Estimated by a model fitted to DFT

Task: estimate the ML-estimated DFT (r2SCAN) result for Pd diffusing interstitially in cadmium telluride (charge state 0).
Answer: migration barrier 0.44 eV

Task: estimate the surrogate DFT (r2SCAN) result for vanadium diffusing interstitially in wurtzite beryllia (charge state +5).
Answer: migration barrier 2.53 eV

Task: estimate the ML-DFT (r2SCAN) result for Ru diffusing interstitially in diamond-cubic carbon (charge state +1).
Answer: migration barrier 3.27 eV

Task: estimate the estimated hybrid DFT (HSE06) result for Ti migration by the interstitial mechanism in SiC (F-43m) (3C, charge +3).
Answer: migration barrier 2.64 eV

Task: estimate the ML-predicted DFT (r2SCAN) result for Cr diffusing interstitially in polar orthorhombic hafnium dioxide (charge state +6).
Answer: migration barrier 2.35 eV

Task: estimate the ML-predicted DFT (r2SCAN) result for vacancy-assisted diffusion of substitutional La on Ga sites in β-gallia (charge state -3).
Answer: migration barrier 2.33 eV

Q: What does ML-hybrid DFT (HSE06) give for Mo migration by the interstitial mechanism in SnO2 (P42/mnm) (rutile, charge +6)?
A: The migration barrier is 1.34 eV.